Rough figures, taken from calculations and perturbed at random.

Question: For a defect pair of a substitutional calcium impurity at the aluminum site and a substitutional zirconium impurity at the aluminum site in AlN (remark: at or just beyond a band edge in HSE06), what is the (−1/−2) level relative to the valence band maximum in approximate r²SCAN? Answer: 5.8 eV.
Turning to a defect pair of a substitutional germanium impurity at the zirconium site and a substitutional magnesium impurity at the zirconium site in monoclinic ZrO2 (P21/c), the approximate r²SCAN metastable (−1/−2) level relative to the valence band maximum amounts to 0.74 eV.
This section concerns migration of the F_O–V_O pair in tetragonal ZrO2 (3+ charge state) (remark: The guest and the vacancy have formal charges of one sign, so they may repel, and be kept together only by the definition), whose highest solute-jump saddle-point energy E_sp in approximate r²SCAN is about 0.70 eV.
The approximate r²SCAN+rVV10 result for the interfacial work of separation of Sb2Te(0001) (P-3m1)/Ca3SiO(110) (Pnma) (remark: this method failed a lab check: work of separation) is about 1.06 J/m².
Turning to the interface of Na0.5Ag0.5TaO3 with NaTaO3, pseudomorphic on SrTiO3(001), the approximate dielectric-dependent hybrid with spin–orbit coupling ΔE_v (Na0.5Ag0.5TaO3 relative to NaTaO3) amounts to about 1.11 eV.
The ΔE_c (CeO2 relative to Li3P) for CeO2(111) (Fm-3m)/Li3P(0001) (P63/mmc), according to approximate r²SCAN+rVV10 with HSE06 band edges, is -0.86 eV.
Result for Y in W at 800 K, approximate r²SCAN level, ΔE_seg (deepest site): about -2.11 eV.
Here the ΔE_c (Nb2Se9 relative to Ba2NF) for P-1 Nb2Se9(010) on R-3m Ba2NF(01-12) is given by approximate r²SCAN+rVV10 with HSE06 band edges as about -1.0 eV.
[approximate r²SCAN] The metastable (+1/0) level relative to the valence band maximum for a defect pair of a substitutional zinc impurity at the gallium site and a missing arsenic atom in GaAs is about -0.05 eV.
